## NbP(001) on La2O2Se(0001)
ML-r²SCAN+rVV10 with HSE06 band edges results
remark: this method failed a lab check
Schottky barrier Φn: 0.83 eV

## VH2(111) on MnTe(11-20)
ML-r²SCAN+rVV10 with HSE06 band edges results
remark: this method failed a lab check
Schottky barrier Φn: 0.61 eV

## Os(0001) on BeAl2O4(101), fit 2
ML-r²SCAN+rVV10 with HSE06 band edges results
remark: this method failed a lab check
Schottky barrier Φn: 4.34 eV

## MgAu(110) on AcCl3(10-10)
ML-r²SCAN+rVV10 with HSE06 band edges results
remark: this method failed a lab check
Schottky barrier Φn: 1.70 eV

## TbMg(100) on NiO(100)
ML-r²SCAN+rVV10 with HSE06 band edges results
remark: this method failed a lab check; 4f levels left out
Schottky barrier Φn: 2.31 eV

## Au(110) on Cu2GeSe3(010)
ML-r²SCAN+rVV10 with HSE06 band edges results
remark: this method failed a lab check
Schottky barrier Φn: 0.07 eV

## ThRh3(100) on NaLuS2(10-14)
ML-r²SCAN+rVV10 with HSE06 band edges results
remark: this method failed a lab check
Schottky barrier Φn: 1.03 eV

## I4/m Zr5Te4(110) on P42/mnm FeF2(101)
ML-r²SCAN+rVV10 with HSE06 band edges results
remark: this method failed a lab check
Schottky barrier Φn: 1.67 eV

## Pnnm CuSe2(010) on Pm-3m SrZrO3(100)
ML-r²SCAN+rVV10 with HSE06 band edges results
remark: this method failed a lab check
Schottky barrier Φn: 3.74 eV

## Ti5Si4(001) on LiI(100)
ML-r²SCAN+rVV10 with HSE06 band edges results
remark: this method failed a lab check
Schottky barrier Φn: 2.15 eV

## P-3m1 Sb2Te(0001) on P63/mmc SrCuAs(0001)
ML-r²SCAN+rVV10 with HSE06 band edges results
remark: this method failed a lab check
Schottky barrier Φn: 0.79 eV

## Al(100) on Cs2SnCl6(100)
ML-r²SCAN+rVV10 with HSE06 band edges results
remark: this method failed a lab check
Schottky barrier Φn: 1.04 eV